Surrogate-model predictions

crystal  method  remark  work of separation per unit area [J/m²]
film of chalcopyrite magnesium germanium phosphide (100) on cubic cadmium sulfide (110)  ML-r²SCAN+rVV10  -  0.75
film of MgCu2-type ScNi2(111) on rhombohedral antimony(0001)  ML-r²SCAN+rVV10  -  2.13
film of orthorhombic barium zinc oxysulfide (001) on tetragonal lead chlorofluoride (001)  ML-r²SCAN+rVV10  -  0.49
film of cubic lithium bromide (100) on orthorhombic germanium selenide (100)  ML-r²SCAN+rVV10  -  0.27
film of hexagonal YCu5(10-10) on cubic tetrairon nitride (110)  ML-r²SCAN+rVV10  -  2.88
film of orthorhombic IrGe(011) on high-temperature barium germanate (001)  ML-r²SCAN+rVV10  this method failed a lab check: work of separation  1.05
Pm-3m FeCo(110) on P63mc CdSe(10-10)  ML-r²SCAN+rVV10  this method failed a lab check: work of separation  1.36
film of hexagonal thulium(10-10) on orthorhombic Ru2Si(010)  ML-r²SCAN+rVV10  -  3.99
film of trigonal silicon ditelluride (0001) on CsCl-type TbMg(100)  ML-r²SCAN+rVV10  -  2.95
Fm-3m HfB12(110) on I-42d CuGaS2(110)  ML-r²SCAN+rVV10  this method failed a lab check: work of separation  2.33
film of body-centered cubic molybdenum(110) on orthorhombic hafnium disilicide (001)  ML-r²SCAN+rVV10  -  4.07
film of CrSi2-type tantalum digermanide (10-11) on B2 PrHg(111)  ML-r²SCAN+rVV10  -  2.53
film of tetragonal PaAs2(001) on body-centered cubic molybdenum(100)  ML-r²SCAN+rVV10  -  3.13
film of face-centered cubic gold(110) on tetragonal barium titanate (100)  ML-r²SCAN+rVV10  this method failed a lab check: work of separation  1.08
film of hexagonal InGaO3(0001) on rhombohedral barium titanate (11-20)  ML-r²SCAN+rVV10  -  1.44
film of tetragonal Zr5Te4(100) on cubic MgAg(100)  ML-r²SCAN+rVV10  -  0.92
film of orthorhombic hafnium monosilicide (210) on orthorhombic cadmium diphosphide (100)  ML-r²SCAN+rVV10  this method failed a lab check: work of separation  1.36
film of hexagonal InGaO3(0001) on cubic gallium nitride (110)  ML-r²SCAN+rVV10  -  2.02
film of tetragonal molybdenum dioxide (101) on Cu3Au-type HfIr3(111)  ML-r²SCAN+rVV10  -  3.33
film of cubic Ni3Ge(110) on face-centered cubic lead(111)  ML-r²SCAN+rVV10  -  2.77
Fm-3m DyH2(111) on Fm-3m Cs2GeF6(111)  ML-r²SCAN+rVV10  this method failed a lab check: work of separation  0.3
Pm-3m TiRe(100) on Pmn21 Ag3PS4(100)  ML-r²SCAN+rVV10  this method failed a lab check: work of separation  3.34
film of cubic aluminum arsenide (110) on antifluorite potassium telluride (110)  ML-r²SCAN+rVV10  -  0.6
Pm-3m LaSn3(110) on Amm2 BaTiO3(010)  ML-r²SCAN+rVV10  this method failed a lab check: work of separation  1.23